Q: What does ML-HSE06 + spin-orbit coupling give for the In0.6875Ga0.3125As0.875Sb0.125/InxGa1−xAs (x = 0.8125) interface, strained to In0.5Al0.5Sb (110) (remark: this method failed a lab check)?
A: The VBO (In0.6875Ga0.3125As0.875Sb0.125 relative to In0.8125Ga0.1875As) is 0.11 eV.

Task: estimate the ML-r²SCAN result for trigonal CaMg2RuH8 (space group P-3m1).
Answer: clamped-ion dielectric permittivity ε(∞) 4.31

Task: estimate the ML-HSE result for a (2 0 -1) slab of monoclinic MnTe (manganese monotelluride) (space group C2/m) (from the bulk band edges).
Answer: ionisation energy 5.45 eV

Task: estimate the ML-HSE06+D3 result for rhombohedral Ag2Sb4S5O2 (space group R-3).
Answer: estimated band gap 1.86 eV

Task: estimate the ML-r2SCAN+U result for monoclinic Ni2MnVO7 (space group Cm).
Answer: estimated band gap 0.68 eV

Task: estimate the ML-r2SCAN+rVV10 result for CO(100) (Pnma) covered by NaI(100) (Fm-3m) (remark: this method failed a lab check).
Answer: ideal work of separation (W_sep) 0.19 J/m²

Task: estimate the ML-r2SCAN+rVV10 result for amorphous Te44Sn23Co20Ba13 oxide (remark: a learned potential made the glass).
Answer: volumetric mass density 5.61 g/cm3

Task: estimate the ML-r2SCAN+rVV10 with HSE06 band edges result for monolayer HfS2 on Tl(0001) (remark: this method failed a lab check).
Answer: barrier height Φ_Bn 0.23 eV

Task: estimate the ML-r²SCAN result for tetragonal Ba2Ag3ZnSn4 (space group P-4m2).
Answer: bulk modulus K 54 GPa

Task: estimate the ML-r2SCAN+rVV10 result for melt-quenched amorphous B27Sb17Te56 (remark: a learned potential made the glass).
Answer: elastic modulus (E) 24.8 GPa

Task: estimate the ML-r²SCAN result for the (01-13) trigonal Cs7Al7NiO15 surface (space group P-3m1) (from the bulk band edges).
Answer: ionisation energy 3.54 eV

Task: estimate the ML-r2SCAN, quasi-harmonic to first order result for YIr (space group Pm-3m).
Answer: mean linear thermal expansion coefficient at 300 K from r2SCAN 8.5 ppm/°C

Task: estimate the ML-r2SCAN+U result for triclinic C2H6CuISe (space group P-1).
Answer: formation energy -0.20 eV per atom

Task: estimate the ML-r²SCAN result for the (0 0 1) tetragonal Ba2Zn3Al4Si surface (space group P-4m2).
Answer: WF 1.98 eV

Q: What does ML-r²SCAN give for the a-ZrO2/crystalline W3ZrN4 interface (remark: a learned potential made the glass; this method failed a lab check)?
A: The effective workfunction Φ_eff is 4.24 eV.

Task: estimate the ML-r2SCAN with HSE06's shift result for melt-quenched amorphous SiZrOxNy (Si:Zr = 81:19, O:N = 16:84) (remark: a learned potential made the glass; this method failed a lab check).
Answer: estimated optical band gap (Tauc) 3.51 eV

Task: estimate the ML-r²SCAN result for AlN(000-1) contacted by IrGa.
Answer: interfacial energy γ 1.74 J/m²

Task: estimate the ML-r²SCAN result for tetragonal Ti2Pt2InSb (space group I-42d).
Answer: bulk modulus K 147 GPa

Task: estimate the ML-r2SCAN+rVV10 result for R-3m MgAl2Se4(0001) on P63/mmc Re(0001), fit 2 (remark: this method failed a lab check).
Answer: ideal work of separation (W_sep) 1.00 J/m²

Q: What does ML-HSE06 + spin-orbit coupling give for the AlxGa1−xAs (x = 0.375)/ZnxMg1−xSe (x = 0.875) interface, strained to GaAs (001) (remark: this method failed a lab check)?
A: The VBO (Al0.375Ga0.625As relative to Zn0.875Mg0.125Se) is 0.85 eV.

Q: What does ML-r2SCAN+rVV10 give for melt-quenched amorphous Ta0.67Zr0.22La0.11O2.28 (remark: a learned potential made the glass)?
A: The ΔE_f is -3.25 eV per atom.

Task: estimate the ML-r2SCAN+rVV10 result for amorphous Zn92Mg8 oxynitride with 52% N (remark: a learned potential made the glass).
Answer: volumetric mass density 5.18 g/cm3

Task: estimate the ML-r2SCAN+rVV10 with HSE06 band edges result for a Ba self-interstitial in orthorhombic BaThS3 (space group Pnma) (at the chemical potential limit most favorable to the defect) (remark: further charges may be stable).
Answer: formation energy ΔE_f with the Fermi level at the center of the bandgap 1.53 eV

Task: estimate the ML-r2SCAN+rVV10 result for a neutral Mg vacancy defect in triclinic AgMg2AlTe4 (space group P1) (in the magnesium-rich limit).
Answer: energy of formation 3.68 eV

Q: What does ML-r2SCAN+rVV10 give for W(110) in contact with CaTiO3(100) (orthorhombic perovskite type) (remark: this method failed a lab check)?
A: The separation work is 1.98 J/m².

Q: What does ML-r2SCAN+rVV10 give for Al(001) in contact with Ta3N5(011) (pseudobrookite type) (remark: this method failed a lab check)?
A: The separation work is 1.40 J/m².

Q: What does ML-HSE06 + spin-orbit coupling give for the AlxGa1−xN (x = 0.375)/ZnO interface, strained to ZnO (0001) (remark: this method failed a lab check)?
A: The CBO (ZnO relative to Al0.375Ga0.625N) is -0.75 eV.

Task: estimate the ML-r2SCAN and r2SCAN+rVV10 result for monoclinic Cs2AgNbS4 (space group P21/m).
Answer: total (electronic + ionic) dielectric constant 6.7

Task: estimate the ML-r2SCAN+rVV10 result for Pd(001) in contact with HfSiO4(101) (zircon type) (remark: this method failed a lab check).
Answer: separation work 1.50 J/m²

Task: estimate the ML-HSE result for monoclinic PbCu6GeS8 (space group Cm).
Answer: estimated band gap 0.00 eV

Q: What does ML-HSE give for tetragonal Ba4Ti3O10 (space group I4/mmm) (remark: without LO-TO splitting)?
A: The highest optical phonon frequency at Γ is 666 cm-1.

Q: What does ML-r2SCAN+rVV10 give for amorphous Bi40N37Nb19H4 at 2.540 g/cm³ (remark: a learned potential made the glass)?
A: The ΔE_f is -0.23 eV per atom.